| Compound | Symmetry | System | Theory | Remark | Result |
|---|---|---|---|---|---|
| Y2SnS | I4_1/amd | - | ML-r²SCAN, quasi-harmonic to first order | - | r2SCAN-calculated average linear thermal expansivity at T = 300 K 11 ×10⁻⁶ K⁻¹ |
| Sr2CuBrO6 | I4/m | - | ML-r2SCAN meta-GGA | - | unscreened plasma frequency 1.8 eV |
| Co4Sn2B3As3Rh4 | I4/m | - | ML-r2SCAN meta-GGA | - | unscreened plasma frequency 2.7 eV |
| largely disordered Mo3Rh on amorphous Al2O3 with 4.5 O/nm² between them | - | - | ML-r2SCAN meta-GGA | a learned potential made the glass; this method failed a lab check | effective metal work function 4.7 eV |
| Bi2Ti3O9 | R32 | native oxygen interstitial | ML-DD-RSH-CAM | further charges may be stable | E(0/-) - E_VBM 1.9 eV |
| LiHfRh4Ga2 | P4/mmm | neutral gallium vacancy, Ga-rich | ML-r2SCAN meta-GGA | - | E_form 4.0 eV |
| iron monostannide contact to α-Ga2O3(0001) | - | - | ML-r²SCAN with HSE06 band edges | this method failed a lab check | n-SBH 1.4 eV |
| CaMgAsF | P4/nmm | - | ML-HSE06 hybrid DFT | - | electronic contribution to the dielectric constant 5.7 |
| SrCrO4 | C2/c | - | ML-r²SCAN+U | - | estimated band gap 2.7 eV |
| BaCaGeTe2Se3(101) | Pm | from the bulk band edges | ML-r²SCAN+rVV10 | - | E_vac − E_VBM 4.9 eV |
| Cs3SnV2F9 | Ima2 | - | ML-HSE06 hybrid DFT | - | estimated band gap 3.0 eV |
| amorphous Sr37Si31Ta19Mg13 oxide | - | - | an ML model of a learned potential | - | density 4.6 g/cm^3 |
| NbGa3 contact to aluminum phosphide (001) | - | - | ML-r2SCAN meta-GGA | - | interface energy 1.2 J/m² |
| Mo2Tc | P4_2/mmc | - | ML-r²SCAN+rVV10 | - | estimated band gap 0.0 eV |
| Nb3Fe2Se4 | Cm | - | ML-r2SCAN meta-GGA | - | formation energy from the elements -0.6 eV per atom |
| ScAg2Sn(101) | P4/mmm | - | ML-r2SCAN meta-GGA | - | work function 4.0 eV |
| MgIn2Sn | P4mm | - | ML-DFT (PBEsol) | - | ρ(300 K) 12 micro-ohm cm |
| ScRu3Ga2 | P-3m1 | - | ML-r2SCAN meta-GGA | - | unscreened plasma frequency 4.7 eV |
| Na2MnI2Cl2 | Cmmm | - | ML-r²SCAN+U+rVV10 | - | estimated band gap 3.7 eV |
| a-Be0.5Ge0.5O1.29N0.14–silicon interface | - | - | ML-r²SCAN with hybrid band edges | a learned potential made the glass; this method failed a lab check | conduction band offset (barrier for electrons) 0.9 eV |
| Pd5CuZn2 | Pbam | - | ML-r2SCAN meta-GGA | - | formation energy from the elements -0.4 eV per atom |
| BaIr–a-ZrO2 interface | - | - | ML-r2SCAN meta-GGA | a learned potential made the glass; this method failed a lab check | effective metal work function 3.6 eV |
| crystalline TaZrN2–a-HfO2 interface | - | - | ML-r2SCAN meta-GGA | a learned potential made the glass; this method failed a lab check | effective metal work function 4.3 eV |
| amorphous In0.56Ga0.2Al0.16Sn0.08O1.54 | - | - | ML-r²SCAN+rVV10 | a learned potential made the glass | density 6.1 g/cm^3 |
| AgZnPO4 | Imm2 | - | ML-HSE06 hybrid DFT | - | formation energy from the elements -1.7 eV per atom |
| AgCuF3 | I4/mcm | - | ML-r2SCAN meta-GGA | - | modulus of rigidity (G) 22 GPa |
| amorphous Si96Al4 oxide | - | - | ML-r²SCAN with HSE06's shift | a learned potential made the glass; this method failed a lab check | estimated Tauc gap 7.8 eV |
| Zn2Si5O12 | C2 | Zn_i diffusion, ion charge: 2, path: the easiest | ML-HSE06 on a learned potential's paths | - | diffusion barrier 1.1 eV |
| LaPO4 | Cmcm | - | ML-r2SCAN meta-GGA | without LO-TO splitting | highest Γ-point phonon frequency 1109 1/cm |
| amorphous Ge0.21Te0.79 | - | - | ML-r²SCAN+D3 | a learned potential made the glass | estimated energy gap excluding band tails 0.9 eV |
| HgZnSn2P4 | I-42m | phosphorus vacancy | ML-r²SCAN+rVV10 with HSE06 band edges | further charges may be stable | E(+/0) - E_VBM 0.5 eV |
| FeIr2Al3(112) | P4/mmm | - | ML-r2SCAN meta-GGA | - | specific surface energy 2.2 J/m² |